Surrogate-model predictions

Compound; Case; Method; Remark; Result
germanium; In_Ge-Fe_i complex; ML-estimated HSE06; shallow levels aren't counted; +1/0 level relative to the VBM 0.02 eV
hexagonal GaN; In at a site normally held by Ga paired with W occupying one Ga site at nearest-neighbour distance; ML-HSE06; shallow levels aren't counted; (+2/+1) level measured from the valence band maximum 1.89 eV